| formula | functional | remark | barrier height Φ$_{Bn}$ [eV] |
|---|---|---|---|
| R-3m PtTe(0001) on I-42d MgGeAs2(100) | ML-r²SCAN+rVV10 with HSE06 band edges | this method failed a lab check | 0.98 |
| cubic Pt (111)/cubic CaF$_{2}$ (110) stack | ML-r²SCAN+rVV10 with HSE06 band edges | this method failed a lab check | 4.95 |
| P-6m2 WN(10-10) on Fm-3m GeTe(100) | ML-r²SCAN+rVV10 with HSE06 band edges | this method failed a lab check | 0.52 |
| cubic YIr$_{2}$ (100)/orthorhombic ZnSiN$_{2}$ (100) stack | ML-r²SCAN+rVV10 with HSE06 band edges | this method failed a lab check | 2.54 |
| cubic Pt (110)/orthorhombic As$_{2}$O$_{5}$ (100) stack | ML-r²SCAN+rVV10 with HSE06 band edges | this method failed a lab check | 0.42 |
| Cmcm Pd3Te2(010) on F-43m VFeSb(110) | ML-r²SCAN+rVV10 with HSE06 band edges | this method failed a lab check | 0.67 |
| Fm-3m Pd(110) on Fm-3m SrO(100) | ML-r²SCAN+rVV10 with HSE06 band edges | this method failed a lab check | 2.40 |
| cubic Au (111)/rhombohedral Ca$_{2}$PI (10-14) stack, coincidence cell 4 | ML-r²SCAN+rVV10 with HSE06 band edges | this method failed a lab check | 1.18 |
| tetragonal TaO$_{2}$ (100)/tetragonal InGaSb$_{2}$ (001) [zincblende (100)] stack | ML-r²SCAN+rVV10 with HSE06 band edges | this method failed a lab check | 0.17 |
| hexagonal La (0001)/cubic GaSb (111)A stack | ML-r²SCAN+rVV10 with HSE06 band edges | this method failed a lab check | 0.38 |
| trigonal ZrTe$_{2}$ (0001)/cubic Y$_{2}$O$_{3}$ (110) stack | ML-r²SCAN+rVV10 with HSE06 band edges | this method failed a lab check | 4.13 |
| cubic Cu (111)/cubic GeTe (111) stack | ML-r²SCAN+rVV10 with HSE06 band edges | this method failed a lab check | 0.22 |
| hexagonal NbAu$_{2}$ (11-20)/rhombohedral SbI$_{3}$ (01-12) stack | ML-r²SCAN+rVV10 with HSE06 band edges | this method failed a lab check | 1.00 |
| Fm-3m LaTe(100) on Ia-3 In2O3(100) | ML-r²SCAN+rVV10 with HSE06 band edges | this method failed a lab check | -0.66 |
| cubic Ag (110)/cubic YNiSb (110) stack | ML-r²SCAN+rVV10 with HSE06 band edges | this method failed a lab check | 0.27 |
| hexagonal Tl (0001)/rhombohedral Ba$_{2}$NF (10-14) stack | ML-r²SCAN+rVV10 with HSE06 band edges | this method failed a lab check | 0.70 |
| hexagonal Ti (10-11)/cubic InP (111)B stack | ML-r²SCAN+rVV10 with HSE06 band edges | this method failed a lab check | 0.49 |
| cubic TaN (100)/SiO$_{2}$ (101) (P4$_{1}$2$_{1}$2) stack | ML-r²SCAN+rVV10 with HSE06 band edges | this method failed a lab check | 2.78 |
| tetragonal YSi$_{2}$ (001)/cubic BaZrO$_{3}$ (100) stack | ML-r²SCAN+rVV10 with HSE06 band edges | this method failed a lab check | 1.23 |
| hexagonal MoC (10-10)/cubic PbSe (100) stack | ML-r²SCAN+rVV10 with HSE06 band edges | this method failed a lab check | 0.06 |
| Fd-3m Ti2C(100) on P-42m AgIn5Se8(001) | ML-r²SCAN+rVV10 with HSE06 band edges | this method failed a lab check | 0.47 |
| TaN (11-20) (P-6m2)/TiO$_{2}$ (101) (P4$_{2}$/mnm) stack | ML-r²SCAN+rVV10 with HSE06 band edges | this method failed a lab check | 0.55 |
| hexagonal TaSi$_{2}$ (0001)/cubic MgS (100) stack | ML-r²SCAN+rVV10 with HSE06 band edges | this method failed a lab check | 1.21 |
| TiSi$_{2}$ (001) (Cmcm)/cubic BeSe (111)A stack, coincidence cell 3 | ML-r²SCAN+rVV10 with HSE06 band edges | this method failed a lab check | 1.74 |